# Neural-network predictions for materials that may not exist (not simulated directly)

1. MgB$_{3}$W$_{2}$ (space group P6/mmm, #191): ML-r2SCAN shear modulus of elasticity 163 GPa